Output of a DFT surrogate for materials that may not exist (not calculations).

When P on the vanadium site (P_V) in VP₂O₇ (space group Fdd2) (in the growth that favours it most) is calculated with ML-r2SCAN with HSE06 band edges (remark: further charges may be stable), the formation energy ΔE_f with the Fermi level at the center of the bandgap is 1.53 eV.

When C on the Zn site (CZn) in MgZnC (space group F-43m) (in the growth that favours it most) is calculated with ML-r2SCAN with HSE06 band edges (remark: further charges may be stable), the formation energy ΔE_f with the Fermi level at the center of the bandgap is 2.75 eV.

We ran ML-r2SCAN+rVV10 with HSE06 band edges on a Sb vacancy defect (VSb) in SbS₂ (space group C2/m) (in the growth that favours it most) (remark: further charges may be stable) and found that its formation energy ΔE_f with the Fermi level at the center of the bandgap is 0.70 eV.

We ran ML-r2SCAN with HSE06 band edges on O substituting for F (OF) in BaGaF₅ (space group P2₁2₁2₁) (in the growth that favours it most) (remark: further charges may be stable) and found that its formation energy ΔE_f with the Fermi level at the center of the bandgap is 1.21 eV.

When H in an interstitial position (Hᵢ) in CuScO₂ (copper scandium oxide) (space group P6₃/mmc) (in the growth that favours it most) is calculated with ML-r2SCAN with HSE06 band edges (remark: further charges may be stable), the formation energy ΔE_f with the Fermi level at the center of the bandgap is 1.69 eV.

We ran ML-r2SCAN+rVV10 with HSE06 band edges on Sr substituting for P (SrP) in Cs₂P₂Se₆ (space group Immm) (in the growth that favours it most) (remark: further charges may be stable) and found that its formation energy ΔE_f with the Fermi level at the center of the bandgap is 2.20 eV.

When Co in an interstitial position (Coᵢ) in Cd₃Se₂S (space group Cc) is calculated with an ML model of the study of a defect (r2SCAN+rVV10, against HSE06's band edges) (remark: further charges may be stable), the E_f(defect) at E_F = (E_V + E_C)/2 for the most favorable chemical potentials is 1.22 eV.

We ran ML-r2SCAN+rVV10 with HSE06 band edges on a S interstitial (Sᵢ) in Ca₂ZrS₄ (space group Pnma) (in the growth that favours it most) (remark: further charges may be stable) and found that its formation energy ΔE_f with the Fermi level at the center of the bandgap is 0.84 eV.

When a Ru vacancy defect (VRu) in RuGa (space group P2₁3) (in the growth that favours it most) is calculated with ML-r2SCAN with HSE06 band edges (remark: further charges may be stable), the formation energy ΔE_f with the Fermi level at the center of the bandgap is 0.49 eV.

When Pt on the La site (PtLa) in La₂CdPtO₆ (space group P2₁/c) (in the growth that favours it most) is calculated with ML-r2SCAN with HSE06 band edges (remark: further charges may be stable), the formation energy ΔE_f with the Fermi level at the center of the bandgap is 2.37 eV.

We ran an ML model of the study of a defect (r2SCAN, against HSE06's band edges) on Mg in an interstitial position (Mgᵢ) in ZnSe (zinc selenide) (space group P6₃mc) (remark: further charges may be stable) and found that its E_f(defect) at E_F = (E_V + E_C)/2 for the most favorable chemical potentials is 1.59 eV.

We ran ML-r2SCAN+rVV10 with HSE06 band edges on F substituting for O (FO) in Ba₃Sb₂O (space group Pbam) (in the growth that favours it most) (remark: further charges may be stable) and found that its formation energy ΔE_f with the Fermi level at the center of the bandgap is 0.10 eV.